Rough figures, taken from calculations and perturbed at random.

The table lists the approximate r2SCAN+rVV10 with HSE06 band edges hole barrier from the film into the substrate for R-3m CdCN2(11-20) on P63/mmc MoS2(0001) as about 0.2 eV.
Result for a substitutional S dopant complexed with a substitutional Ga dopant in diamond cubic Si (Fd3̄m), approximate HSE06 level, (+/0) level's depth below the conduction band minimum: about 0.4 eV.
Question: For the S-doped a-Ti₀.₅₀Si₀.₅₀/Si contact (sample 1, dopant on Si site 1 in the film, coordination 4 Ti + 1 Si), what is the change in electron barrier height (ΔΦB,n) in approximate r2SCAN (VASP, relaxed)? Answer: 0.04 eV.
With the approximate r2SCAN functional, the E_seg (from bulk Si) for As replacing Ge or Si at the interface between Si₀.₅Ge₀.₅ and the Si(110) substrate (impurity sheet density 1.19×10¹⁴ cm⁻²) (remark: the alloy is an ordered stand-in) works out to -0.03 eV.
The (0/4−) level relative to the valence band maximum obtained with approximate HSE06 for a Sr vacancy complexed with a Mg-on-Ti substitution in tetragonal SrTiO₃ (remark: sensitive to the host's soft mode; the perfect host can distort, which the reference lacks; the host may rearrange around Mg_Ti–v_Sr(0); Mg_Ti–v_Sr(-4) may not be converged) is 1.2 eV.
The short answer is that the approximate HSE06 metastable (+/0) level relative to the valence band maximum for F in an interstitial position complexed with a substitutional Sn dopant in diamond cubic Si (Fd3̄m) is 0.57 eV.
We consider a S-on-O substitution complexed with a Li-on-Zn substitution in wurtzite ZnO (remark: Li_Zn–S_O(+3) has rearranged away from the named sites; Li_Zn–S_O(+3) may not be converged), for which the approximate HSE06 (3+/+) level relative to the valence band maximum is about 1.34 eV.
In the approximate HSE06 description of a P-on-Si substitution complexed with a P-on-Ge substitution in zinc-blende Si₀.₅Ge₀.₅ (F4̄3m, ordered arrangement of the alloy atoms) (remark: P_Ge–P_Si can rearrange into a lower defect; P_Si(+1) can rearrange into a lower defect), the binding energy Eb for neutral pair from neutral constituents (positive means attraction) is 0.04 eV.
For F migration by the vacancy mechanism in GaN (P63mc, wurtzite, on N's site, paired with a vacancy of N, charge +3) (remark: The guest and the vacancy have formal charges of one sign, so they may repel, and be kept together only by the definition), approximate r2SCAN gives the highest transition-state energy among solute hops as 2.82 eV.
Evaluating the barrier height ΦBp for a Nb₆C₅/InAlAs₂(110) Schottky contact (remark: this method failed its lab check) with approximate r2SCAN with HSE06 band edges gives about 0.33 eV.
For Cl on O's site next to Cl on O's site in wurtzite ZnO (P63mc), approximate HSE06 gives the binding energy Eb for Fermi energy at mid-gap (positive means attraction) as -0.5 eV.
With approximate r2SCAN, the segregation energy at the most favorable site for Sn in Pt at 700 K is -0.5 eV.
The short answer is that the approximate r2SCAN+rVV10 with HSE06 band edges electron barrier from the bottom layer into the top layer for the 2D heterostructure bismuth tellurobromide/In2Se3-tet is -1.5 eV.
